Estimates, from a fitted model

# ML-estimated band gap E_g [eV]; ML-estimated heat of formation [eV/atom]; ML-estimated melting point [K]; ML-estimated Debye temperature [K]
Al3RbTe5: 2.29, -0.78, 1083, 160
PdSi3P3: 1.49, -0.40, 1319, 480
Dy2Cr0.05Mo2.95H2Se2O17: 3.33, -2.0, 1116, 310
Sn0.3Cu2Ge0.7ZnSe4 (I-4): 1.22, -0.46, 1119, 260
Co2Tl3AsSe11: 1.10, -0.25, 790, 160
Nd0.4Pr3.6S3NCl3: 3.09, -2.4, 1493, 250
Au2SrF8: 3.49, -2.0, 641, 170
Mn0.9Cu0.1O: 2.79, -1.9, 1792, 470
Co3ZnY3AlS11: 1.25, -1.4, 1461, 340
Sn0.95As0.05O2: 3.93, -2.0, 1960, 540
CaGa2S3.97Se0.03: 3.77, -1.3, 1310, 300
Ga6CdZn5Se15: 2.37, -0.79, 1318, 240
Cs3Nb9Ti4O32: 3.22, -2.9, 1690, 410
Rb1.8Cs0.2LiAuCl6: 2.00, -1.5, 630, 160
Ba3Sr3Sc6Nb2O20: 4.10, -3.6, 2228, 490
SiSbS3 (R-3): 1.86, -0.54, 849, 230
FeLaNaTe2S: 0.79, -1.2, 1246, 200
Fe0.7Sc1.3Ti2O7: 2.29, -3.2, 1865, 610
TaAgS2O7: 3.62, -1.7, 963, 310
MgCu2GeSe4: 1.61, -0.59, 1124, 260
CoNdS3: 0.70, -1.4, 1465, 330
Er2SiTeO4: 2.74, -3.2, 1892, 340
ErCuHgS3: 1.94, -1.1, 1275, 210
CaLi4(AlO3)2: 6.80, -2.9, 1639, 680
Ba3CoSe4: 1.84, -1.8, 1587, 200
La3Ga0.75Al0.25CuSe7: 1.90, -1.7, 1484, 230
In4CdAs4Se: 0.50, -0.36, 1215, 220
Sb2Cd2S5: 1.88, -0.46, 953, 210
PrNb3(SbO3)4: 2.36, -2.3, 1394, 350
Ag3Rb2Sb3S7: 2.08, -0.51, 790, 170
ZnTe0.4S0.6: 2.64, -0.8, 1589, 280
ZnO0.92S0.08: 2.98, -1.8, 1949, 410